Estimates, from a fitted model

# ML-estimated Debye temperature [kelvins]; ML-estimated bulk modulus [GPa]; ML-estimated volume per atom [Å³]
bismuth rhodium bromide Bi7RhBr12: 120, 20, 32.7
tantalum iridium silicide TaIr2Si2: 260, 240, 14.50
TiFeAs2: 400, 120, 15.48
molybdenum tungsten selenide Mo0.6W0.4Se2: 250, 47, 20.2
calcium copper silicide CaCuSi: 370, 67, 20.0
Ge0.97Zn0.03: 350, 69, 22.8
PtBiS: 200, 100, 21.1
LiOsO2.99Te0.01: 480, 150, 9.99